At the ML-DFT-r2SCAN level, C7 Li2 S8 Sr1 V4 [P3̄] shows an elastic stiffness constant C13 of 20 GPa.
According to ML-DFT-r2SCAN, As2 Cs2 Pt1 [Cmcm] has an elastic stiffness constant C13 of 13 GPa.
At the ML-DFT-r2SCAN level, N1 Na5 O4 W1 [Cmcm] shows an elastic stiffness constant C13 of 39 GPa.
According to ML-DFT-r2SCAN, Ag1 Al1 Zn1 [P6₃mc] has an elastic stiffness constant C13 of 67 GPa.
According to ML-DFT-r2SCAN, Ca3ZnO4 [P3121] has an elastic stiffness constant C13 of 69 GPa.
At the ML-DFT-r2SCAN level, Ca3 Cu2 La1 Pd8 Ta6 [P4̄m2] shows an elastic stiffness constant C13 of 86 GPa.
At the ML-DFT-r2SCAN level, Co15 Li3 Mg2 [Pmmn] shows an elastic stiffness constant C13 of 67 GPa.
At the ML-DFT-r2SCAN level, Bi1 Pt1 Zr6 [Immm] shows an elastic stiffness constant C13 of 80 GPa.
At the ML-DFT-r2SCAN level, Ba2ZnBi3Sn4 [P-4m2] shows an elastic stiffness constant C13 of 30 GPa.
According to ML-DFT-r2SCAN, O20 Pd4 Pt6 Th5 [P2₁2₁2₁] has an elastic stiffness constant C13 of 139 GPa.
At the ML-DFT-r2SCAN level, La3Pd3Ga [C2/m] shows an elastic stiffness constant C13 of 58 GPa.
At the ML-r²SCAN+U level, Ba4 Co2 Ge1 O12 W1 [Cmmm] shows an elastic stiffness constant C13 of 82 GPa.
At the ML-r²SCAN+rVV10 level, Ge3 Mg1 Te4 [P1] shows an elastic stiffness constant C13 of 18 GPa.
At the ML-DFT-r2SCAN level, Ca2 Ni9 Ti15 Y4 [P4/mmm] shows an elastic stiffness constant C13 of 54 GPa.
At the ML-r²SCAN+U level, Ca2 Ga1 O7 P1 [Cm] shows an elastic stiffness constant C13 of 61 GPa.
At the ML-DFT-r2SCAN level, La3 Na1 Ni2 Ru1 Zn1 [Imma] shows an elastic stiffness constant C13 of 34 GPa.
At the ML-r²SCAN+U level, SrVO4 [I41/a] shows an elastic stiffness constant C13 of 55 GPa.
According to ML-DFT-r2SCAN, Ga5 P4 Pd4 [I4/m] has an elastic stiffness constant C13 of 84 GPa.
According to ML-DFT-r2SCAN, Al2 Ge1 Sr1 Zn1 [I4̄m2] has an elastic stiffness constant C13 of 36 GPa.
According to ML-r²SCAN+rVV10, Cu2Ge2MoTe5 [P2/c] has an elastic stiffness constant C13 of 25 GPa.
According to ML-r²SCAN+U, Co1 La2 Mn2 O9 Sn1 [Cc] has an elastic stiffness constant C13 of 113 GPa.
At the ML-DFT-r2SCAN level, Cu2 Ho4 O14 Ru1 Zr2 [Cmmm] shows an elastic stiffness constant C13 of 122 GPa.
At the ML-DFT-r2SCAN level, Au2 Co1 Cr1 Mg1 Si1 [Pmm2] shows an elastic stiffness constant C13 of 85 GPa.
According to ML-DFT-r2SCAN, Co1 Ge2 Sc1 [Cmcm] has an elastic stiffness constant C13 of 99 GPa.
At the ML-r²SCAN+rVV10 level, As4 Ba3 In2 [Pnnm] shows an elastic stiffness constant C13 of 25 GPa.
According to ML-DFT-r2SCAN, Mg1 Pd2 Zn3 [C2/c] has an elastic stiffness constant C13 of 81 GPa.
At the ML-DFT-r2SCAN level, Ca3 Ge2 Sn4 [C2/m] shows an elastic stiffness constant C13 of 22 GPa.
At the ML-DFT-r2SCAN level, Fe9 Ge10 Ho1 Mn1 [R3] shows an elastic stiffness constant C13 of 64 GPa.
At the ML-DFT-r2SCAN level, Au1 Hf2 Ir1 [P2₁/m] shows an elastic stiffness constant C13 of 132 GPa.
According to ML-DFT-r2SCAN, LuCu4B4 [P42/nmc] has an elastic stiffness constant C13 of 101 GPa.
At the ML-r²SCAN+rVV10 level, As2 Mo2 O11 [P1̄] shows an elastic stiffness constant C13 of 24 GPa.
According to ML-r²SCAN+U+rVV10, Br2 H4 Mo1 O3 [P3₂21] has an elastic stiffness constant C13 of 13 GPa.